Surrogate-model predictions

alpha-Al2O3, F-O pair (F_O–O_i) by ML-HSE06 hybrid DFT (remark: shallow levels aren't counted) => (+/2+) thermodynamic transition level above the valence band edge 0.74 eV